ML estimates for known or invented materials.

When BeAl6As4Se4 (space group P42/mnm) is calculated with ML-r²SCAN+rVV10, the Young's modulus is 84 GPa.
When Ca2TiGe2O8 (space group P-1) is calculated with ML-r2SCAN, the mean longitudinal polar phonon is 65.9 meV.
We ran ML-r²SCAN shifted to the HSE06 gap on Zn4SF6 (space group P42/nmc) and found that its estimated onset above band gap is 0.254 eV.
When Sr2Mg2Bi3O11 (space group I4/m) is calculated with ML-r2SCAN, the reflectance (dip in reflectance) is 11.0 %.